Formula & Space group & Functional & Heat of formation [eV per atom] \\
\hline
Ni3IrPt2Rh2 & Pmmm & ML-r²SCAN & -0.01 \\
hexagonal TiRuC & P-62m, #189 & ML-r²SCAN & -0.54 \\
orthorhombic C2H2AgBrN2S2 & P212121, #19 & ML-r2SCAN+rVV10 & -0.04 \\
tetragonal MnCoAl2 & P4/mmm, #123 & ML-r²SCAN & -0.41 \\
hexagonal Zn5Ni2Ag2GeAs4P2 & P-62m, #189 & ML-r2SCAN+rVV10 & -0.12 \\
tetragonal Rb2NaMg3P3 & P4/nmm, #129 & ML-r2SCAN+rVV10 & -0.80 \\
Y4Hf2BeO11 & R3m & ML-r²SCAN & -3.67 \\
Hf2Zr3Si2Ge8Rh4 & P-3m1 & ML-r²SCAN & -0.69 \\
HfV6Pd & P21/m & ML-r²SCAN & -0.09 \\
Fe2Co9Cu & Cccm & ML-r²SCAN & 0.01 \\
monoclinic Ba3ZnIr2O9 & Cc, #9 & ML-r²SCAN & -1.93 \\
orthorhombic NiH11C10O4 & P212121, #19 & ML-HSE06 & -0.35 \\
rhombohedral Ba6PdAg & R-3, #148 & ML-r²SCAN & -0.22 \\
hexagonal bismuth orthoborate & P-62c, #190 & ML-r²SCAN & -1.95 \\
Cu2CoScO5 & C2/c & ML-r2SCAN+U & -1.69 \\
triclinic Sr5Tc3O15F & P-1, #2 & ML-r²SCAN & -2.47 \\
Cs2CeSnSe4 & P2/m & ML-r2SCAN+rVV10 & -1.44 \\
orthorhombic Ir2WO7 & Cmc21, #36 & ML-r2SCAN+rVV10 & -1.42 \\
tetragonal Li2BaOs2O7 & I4/mmm, #139 & ML-r²SCAN & -1.79 \\
Pa2NiS5 & Cmcm & ML-r2SCAN+rVV10 & -1.58 \\
rhombohedral MgGa2Hf6N9 & R3m, #160 & ML-r²SCAN & -1.55 \\
CuAg2Sn9Te12 & C2/c & ML-r2SCAN+rVV10 & -0.20 \\
triclinic Zn24MnNbW6N32 & P1, #1 & ML-r2SCANh & -0.36 \\
hexagonal SrHf2O5 & P63, #173 & ML-r²SCAN & -3.60 \\